Predictions of a model fitted to DFT

Calculations on a neutral W vacancy in NaWO2(AsO4) (space group Pna21) (W-rich) with ML-r2SCAN yield a formation energy of 13.91 eV. With ML-r2SCAN, we obtain for a neutral Hf vacancy in Ce9Hf4O3 (space group P63/mmc) (Hf-rich) a formation energy of 2.34 eV. Calculations on a neutral Pd vacancy in ScPd7 (space group Cmmm) (Pd-rich) with ML-r2SCAN yield a formation energy of 1.12 eV. Calculations on a neutral Co vacancy in Sr₅Co₂O₂ (space group P4/mmm) (Co-rich conditions) with ML-r²SCAN+rVV10 yield a formation energy of 0.52 eV. With ML-r2SCAN, we obtain for a neutral O vacancy in Ba₂CuRuO₆ (space group P4/mmm) (O-rich conditions) a formation energy of 0.65 eV. With ML-r2SCAN, we obtain for a neutral Ag vacancy in Y₃Ag₁₂BiS₁₂ (space group P2₁2₁2₁) (Ag-rich conditions) a formation energy of 0.54 eV. With ML-r2SCAN, we obtain for a neutral C vacancy in Ti2ZrC3 (space group C2/m) (C-rich) a formation energy of 0.59 eV. Calculations on a neutral Se vacancy in Ba₈Bi₃PSe₂ (space group C2) (Se-rich conditions) with ML-r2SCAN yield a formation energy of 4.86 eV. With ML-r²SCAN+rVV10, we obtain for a neutral In vacancy in ordered In₀.₈₇₅Al₀.₁₂₅Sb (space group F4̄3m) (In-rich conditions) a formation energy of 2.49 eV. Calculations on a neutral C vacancy in Ba₃C₄N₂ (space group I4₁) (C-rich conditions) with ML-r2SCAN yield a formation energy of 1.33 eV. Calculations on a neutral Lu vacancy in CaLuCd2CuSe4S (space group P-42m) (Lu-rich) with ML-r2SCAN yield a formation energy of 7.14 eV. With ML-PBEsol, we obtain for a neutral In vacancy in Hf₃Co₃In₂Sb (space group Imm2) (In-rich conditions) a formation energy of 2.86 eV. Calculations on a neutral Ni vacancy in Cd₁₀Ni₂Ag₂Sn₂Ir (space group P6₃/mmc) (Ni-rich conditions) with ML-r2SCAN yield a formation energy of 0.45 eV. With ML-r²SCAN+rVV10, we obtain for a neutral Sb vacancy in chalcopyrite MgSnSb₂ (Sb-rich conditions) a formation energy of 1.86 eV. With ML-r2SCAN, we obtain for a neutral S vacancy in Ag₃S₄ (space group P1̄) (S-rich conditions) a formation energy of 0.32 eV. With ML-r2SCAN, we obtain for a neutral Ba vacancy in BaCuSH (space group P4/nmm) (Ba-rich conditions) a formation energy of 4.24 eV. With ML-r2SCAN, we obtain for a neutral O vacancy in La2Al4O9 (space group Pbam) (O-rich) a formation energy of 6.37 eV. Calculations on a neutral Ga vacancy in Ba3ZnGa4 (space group Pmmn) (Ga-rich) with ML-r2SCAN yield a formation energy of 1.43 eV. Calculations on a neutral Ca vacancy in grossite CaAl₄O₇ (Ca-rich conditions) with ML-r2SCAN yield a formation energy of 11.50 eV. With ML-r2SCAN, we obtain for a neutral Ca vacancy in Ca₃Th₂O₇ (space group I4/mmm) (Ca-rich conditions) a formation energy of 7.55 eV. With ML-r2SCAN, we obtain for a neutral S vacancy in KMnS₂ (space group P1̄) (S-rich conditions) a formation energy of 1.97 eV. With ML-r2SCAN, we obtain for a neutral Al vacancy in Hf₃Al₃Cu₄P₂₃ (space group P23) (Al-rich conditions) a formation energy of 3.19 eV. With ML-r2SCAN, we obtain for a neutral Mg vacancy in Mg₂ZnP₂ (space group P2₁/m) (Mg-rich conditions) a formation energy of 2.80 eV. Calculations on a neutral Te vacancy in Li5SbTe (space group P4/mmm) (Te-rich) with ML-HSE06+D3 yield a formation energy of 4.09 eV. Calculations on a neutral O vacancy in As₁₆O₄₁ (space group C2) (O-rich conditions) with ML-r2SCAN yield a formation energy of 1.24 eV. Calculations on a neutral Pd vacancy in Ca₂PdIn₃ (space group P6/mmm) (Pd-rich conditions) with ML-r2SCAN yield a formation energy of 1.54 eV. With ML-r2SCAN, we obtain for a neutral Pt vacancy in LaPtPb (space group P-62m) (Pt-rich) a formation energy of 1.70 eV. With ML-r²SCAN+rVV10, we obtain for a neutral Cd vacancy in AgCd₂AlS₄ (space group I4̄2m) (Cd-rich conditions) a formation energy of 3.94 eV. With ML-r2SCAN, we obtain for a neutral Se vacancy in AgTa3Se6 (space group Cmc21) (Se-rich) a formation energy of 2.48 eV. With ML-r2SCAN, we obtain for a neutral Y vacancy in Y₁₂InPdPt₄ (space group P4₂/mmc) (Y-rich conditions) a formation energy of 1.43 eV. With ML-r2SCAN, we obtain for a neutral In vacancy in La3PtIn3Sn2 (space group P-62m) (In-rich) a formation energy of 0.90 eV. With ML-r²SCAN+rVV10, we obtain for a neutral O vacancy in K2CdCaO4 (space group P2/c) (O-rich) a formation energy of 0.81 eV.